# Machine-learning estimates (not calculations)

Formula  Space group  Method  Result
MgSiAg2B6Se2S11  Fmm2  ML-DFT (r2SCAN)  refraction index 2.40
AlCsP2O3S4  C2  ML-r2SCAN + spin-orbit coupling  electronic band gap at the r2SCAN+SOC level 3.76 eV
Zn2AgMo  P4/mmm  ML-DFT (r2SCAN)  abs. cross section per particle volume (small sphere in water, 400–700 nm) 11.8 μm²/μm³
Rb16K7NaRh8I48  P-3m1  ML-HSEsol  volume per atom 42.2 Å^3/atom
AlSi2AgB2  Pnma  ML-DFT (r2SCAN)  net spin moment 0.000 μB per atom
Au3Pd2Ba  P6/mmm  ML-DFT (r2SCAN)  bulk modulus 106 GPa
Ga2Pd4SiSn  P21/m  ML-DFT (r2SCAN)  E-modulus 121 GPa
Ni3Sc12ZrTe6  P2_1/m  ML-DFT (r2SCAN)  degree of spin polarisation at the Fermi energy -1 %